ML-GW (G0W0 from r2SCAN) predicts that K2Y4SnTe6S3 in P-1 has a predicted band gap E$_g$ of 1.57 eV.
ML-HSE06 hybrid DFT gives triclinic GdPSe$_2$S$_2$ in P$\bar{1}$ a predicted band gap E$_g$ of 2.50 eV.
ML-HSE06 hybrid DFT predicts that monoclinic Sr$_5$Tl$_3$In$_3$O$_{16}$ in P2$_1$ has a predicted band gap E$_g$ of 1.56 eV.
ML-HSE06 hybrid DFT gives monoclinic Ra$_5$MoN$_5$ in C2/m a predicted band gap E$_g$ of 0.00 eV.
ML-HSE06 hybrid DFT predicts that triclinic C$_{12}$H$_{26}$Br$_2$CaN$_6$O$_8$ in P$\bar{1}$ has a predicted band gap E$_g$ of 5.20 eV.
ML-DD-r2SCANH with spin-orbit coupling predicts that Al4Cd9Hg3Te2Se14 in P21 has a predicted band gap E$_g$ of 1.67 eV.
ML-HSE06 hybrid DFT predicts that hexagonal CuN$_3$ (copper(I) azide) in P6$_3$cm has a predicted band gap E$_g$ of 2.18 eV.
ML-HSE06+D3 gives orthorhombic SnTe$_2$ (tin ditelluride) in Fdd2 a predicted band gap E$_g$ of 1.44 eV.
ML-HSE06 hybrid DFT predicts that monoclinic GaAlTe$_3$ in Cc has a predicted band gap E$_g$ of 1.47 eV.
ML-HSE06 hybrid DFT gives monoclinic Pb$_4$ICl$_3$F$_4$ in P2$_1$/m a predicted band gap E$_g$ of 3.90 eV.
ML-G0W0 with spin-orbit coupling predicts that tetragonal ZnIn$_2$SiP$_4$ in P$\bar{4}$2m has a predicted band gap E$_g$ of 1.79 eV.
ML-HSE06 hybrid DFT predicts that GaPOSe3 in P1 has a predicted band gap E$_g$ of 2.91 eV.